This document contains no calculations or measurements, only machine-learned estimates of what each named method would give. Some random noise has been added.

For the bulk-to-interface segregation energy for C on a host lattice site at the boundary between SiGe(110) and a film of WSi2 (remark: an idealized interface), the surrogate r2SCAN value is about -1.37 eV.
The predicted association energy (neutral pair from neutral constituents, energy cost of separating the pair) for Cd on Ga's site next to O on As's site in CuAu-I ordered InGaAs2 (P-4m2, an ordered alloy), using surrogate HSE06, is about 1.5 eV.
At the surrogate HSE06 level, the binding energy (positive if they attract) (between neutral defects) for a complex of a Br-on-O substitution and a Na-on-Ge substitution in α-quartz GeO<sub>2</sub> (P3<sub>1</sub>21) is about 5.4 eV.
Here the binding energy of the complex (neutral pair from neutral constituents, isolated defects minus complex) for a complex of fluorine at an interstitial site and chromium at an interstitial site in h-boron nitride (P6₃/mmc) is given by surrogate HSE06 as 3.5 eV.
With exchange and correlation described by surrogate HSE06, the complex binding energy (neutral defects, > 0 is attractive) for the Pd interstitial adjacent to Ga at the Si position (Pd_i–Ga_Si) in zinc-blende SiGe (modeled as an ordered alloy) is 1.4 eV.
In the case of a film of Rh(111) on TiSi(110) with 1.3e15 atoms/cm² of B at the interface (remark: this method has passed no lab check, and failed one on pairs that react), the work of adhesion (energy per area to part the interface into relaxed surfaces, leaving the impurity where the energy is lower) from surrogate r2SCAN+rVV10 is about 3.8 J m-2.
In surrogate r2SCAN, the work of separation associated with Ir(111) deposited over 9.2e14 S atoms per square centimetre on ZnAl2O4(001) (remark: not checked against measurements) is about 0.10 J m-2.
According to surrogate HSE06, the binding energy E<sub>b</sub> for neutral defects (positive = bound) for the complex formed by a H-on-O substitution and a F-on-O substitution in cubic Y<sub>2</sub>O<sub>3</sub> (#206) equals 2.6 eV.
The surrogate HSE06 value of the capture energy (drop in energy on adding one neutral interstitial to the neutral cluster) for diamond cubic Si (Fd-3m) containing a single H interstitial attached to a vacancy with two Sn on neighbouring lattice sites is about 2.4 eV.
The table lists the surrogate HSE06 pair binding energy for neutral pair from neutral constituents (> 0 is attractive) for a vacancy of O next to Pt on Si's site in α-quartz SiO2 (P3221) as 4.6 eV.
Surrogate r2SCAN predicts the segregation energy per atom (most stable interface position minus a position inside the semiconductor) for substitutional Be at the interface that Ge(100) forms with a-HfO2 (remark: an idealized interface; a learned potential made the glass) to be about -2.0 eV.
With the surrogate HSE06 functional, the binding energy for neutral defects (positive = bound) for the Ti(i)–Fe(La) pair in A-lanthanum(III) oxide works out to about 4.57 eV.
The surrogate r2SCAN functional places the segregation energy (best interface site versus semiconductor bulk, negative values favour pile-up) for Zr on Si(111) with N at a site normally held by Si at the interface (remark: an idealized interface) at -2.3 eV.
Based on surrogate HSE06, the association energy (neutral defects, positive if bound) for the Au-Re pair (Au(Si)–Re(Si)) in zinc-blende Si0.5Ge0.5 (alloy in an ordered configuration) is estimated at about 0.4 eV.
